Estimates from a network trained on simulations for real and hypothetical materials (not simulated directly).

Task: estimate the ML-DFT (r2SCAN) result for La2Zr3Ag2 (Cmmm).
Answer: mean atomic volume 25.5 A^3/atom

Q: What does ML-r2SCAN + spin-orbit coupling give for Mg4Cd6In5Ag5Se20 (P2_1/m)?
A: The energy separation of the spin-split valence bands is 0.00 meV.

Q: What does ML-DFT (r2SCAN) give for ScTeRuP2 (I-4m2)?
A: The bulk modulus is 118 GPa.

Task: estimate the ML-DFT (r2SCAN) result for YPt2CuGa (I-4m2).
Answer: intensity reflection coefficient at 633 nm 57.8 %